Surrogate-model predictions

Cmcm NiB(111)/P42/mnm MoO2(100) junction | estimated r²SCAN+rVV10 | interface separation energy: 1.01 J/m²